K7Na2In3Sb8 (#2) | ML-r²SCAN+rVV10 | distance to the next conduction band 0.14 eV
ZnScInSe3 (P-3) | ML-r²SCAN+rVV10 shifted to the HSE06 gap | birefringence at 589 nm 0.129
Pd2MoAl (#225) | ML-r2SCAN meta-GGA | Debye temperature of the mean phonon frequency 315 K
Cs3LiPtO4 (#15) | ML-r²SCAN shifted to the HSE06 gap | birefringence at 589 nm 0.74